formula; symmetry; functional; remark; result
tetragonal Rb2CaH4(001)/orthorhombic lanthanum gallate (001) heterostructure, coincidence cell 2; -; ML-r2SCAN+rVV10 with HSE06 band edges; -; valence offset (film less substrate) 1.2 eV
Cd1 Ga1 Sb1 Te1; R3m, No. 160; ML-r2SCAN and r2SCAN+rVV10; -; static dielectric constant 14
Co62P38 metallic glass; -; ML-r²SCAN; a learned potential made the glass; formation energy -0.3 eV/atom
K2 Mn1 Na1 Se18 Ta12; P-3, No. 147; ML-r²SCAN; -; estimated band gap 0.0 eV